Learned estimates of DFT results for known or invented materials

Calculations on SrGd2O4(001) [Pnma] on a SiC(110) [F-43m] substrate with ML-r²SCAN+rVV10 (remark: this method failed a lab check) yield an interface separation energy of 1.99 J/m^2.
With ML-r²SCAN+rVV10, we obtain for AlGaAs2(100) [P-4m2] [zincblende (110)] on a SrSe(100) [Fm-3m] substrate (remark: this method failed a lab check) an interface separation energy of 0.38 J/m^2.
Calculations on I4/mcm W5Si3(100) on P-4m2 Ga2AsP(001) [zincblende (100)] with ML-r²SCAN+rVV10 (remark: this method failed a lab check) yield an interface separation energy of 2.04 J/m^2.
With ML-r²SCAN+rVV10, we obtain for Ba2ZrS4(001) [I4/mmm] on a BaSnO3(100) [Pm-3m] substrate, fit 2 (remark: this method failed a lab check) an interface separation energy of 1.28 J/m^2.
With ML-r²SCAN+rVV10, we obtain for SrHCl(001) [P4/nmm] on a GaP(100) [F-43m] substrate (remark: this method failed a lab check) an interface separation energy of 0.44 J/m^2.
Calculations on P63/mmc CuAlO2(10-10) on I-42m Cu2CdSiTe4(001) with ML-r²SCAN+rVV10 (remark: this method failed a lab check) yield an interface separation energy of 0.47 J/m^2.
With ML-r²SCAN+rVV10, we obtain for SiC(110) [F-43m] on a MnPS3(001) [C2/m] substrate (remark: this method failed a lab check) an interface separation energy of 0.34 J/m^2.
With ML-r²SCAN+rVV10, we obtain for LaAlO3(10-14) [R-3c] on a ZnTe(110) [F-43m] substrate (remark: this method failed a lab check) an interface separation energy of 0.69 J/m^2.